Rough figures, taken from calculations and perturbed at random

When a Zr–Mg defect pair (Zr_Hf–Mg_Hf) in monoclinic hafnium(IV) oxide is calculated with approximate DFT-HSE06, the Eb (EF at midgap, > 0 is attractive) is 0.08 eV.